Values estimated by a neural network for known or invented materials (not first-principles results):

ML-r²SCAN run on a-SiAlON (21.3 at.% Si, 17.4 at.% Al, 46.6 at.% O and 14.7 at.% N) (remark: a learned potential made the glass) finished: predicted band gap Eg including band-tail states = 3.7 eV
ML-r²SCAN run on a-SiSrAlON (19.1 at.% Si, 13 at.% Sr, 8.5 at.% Al, 49.8 at.% O and 9.5 at.% N) (remark: a learned potential made the glass) finished: predicted band gap Eg including band-tail states = 3.5 eV
ML-r²SCAN run on amorphous Ta41Si39La20 oxide (remark: a learned potential made the glass) finished: predicted band gap Eg including band-tail states = 4.0 eV
ML-HSE06 run on amorphous As39Sb61 (remark: a learned potential made the glass) finished: predicted electronic band gap ignoring tail states = 1.3 eV
ML-HSE06 run on amorphous silicon scandium oxide (Si0.9Sc0.1O1.95) (remark: a learned potential made the glass) finished: predicted band gap Eg including band-tail states = 6.1 eV
ML-HSE06 run on a-SiMgON (26.5 at.% Si, 11.4 at.% Mg, 57.8 at.% O and 4.4 at.% N) (remark: a learned potential made the glass) finished: predicted band gap Eg including band-tail states = 4.9 eV
ML-r²SCAN run on amorphous As40La31Sc29 oxide (remark: a learned potential made the glass) finished: predicted band gap Eg including band-tail states = 3.9 eV
ML-HSE06 run on amorphous silicon scandium strontium oxide (Sc/(Si+Sc+Sr) = 0.34, Sr/(Si+Sc+Sr) = 0.26) (remark: a learned potential made the glass) finished: predicted band gap Eg including band-tail states = 5.5 eV
ML-r²SCAN run on amorphous silicon strontium aluminum oxide (Sr/(Si+Sr+Al) = 0.27, Al/(Si+Sr+Al) = 0.16) (remark: a learned potential made the glass) finished: predicted band gap Eg including band-tail states = 4.4 eV
ML-HSE06 run on a-SiMgYON (19.2 at.% Si, 12.4 at.% Mg, 11.1 at.% Y, 36.6 at.% O and 20.6 at.% N) (remark: a learned potential made the glass) finished: predicted band gap Eg including band-tail states = 4.2 eV
ML-r²SCAN run on amorphous silicon titanium oxide (Si0.62Ti0.38O2) (remark: a learned potential made the glass) finished: predicted band gap Eg including band-tail states = 3.4 eV
ML-r²SCAN run on amorphous germanium tantalum oxide (Ge0.97Ta0.03O2.015) (remark: a learned potential made the glass) finished: predicted band gap Eg including band-tail states = 3.8 eV